amorphous Si0.58Al0.25B0.17O1.79 / ML-r2SCAN+rVV10 (remark: a learned potential made the glass) / modulus of elasticity in tension 65 GPa
amorphous Si0.6La0.4O1.8 on monolayer WS2 / ML-r2SCAN with hybrid band edges (remark: a learned potential made the glass; this method failed a lab check) / conduction band offset (Si0.6La0.4O1.8 relative to WS2) 2.8 eV
amorphous Si0.7Zr0.2Sr0.05Al0.05O1.925 / ML-r2SCAN with HSE06's shift (remark: a learned potential made the glass; this method failed a lab check) / estimated Tauc bandgap Eg 6.0 eV
Au4AgSc5 (#123) / ML-DFT-r2SCAN / enthalpy of formation -0.7 eV atom⁻¹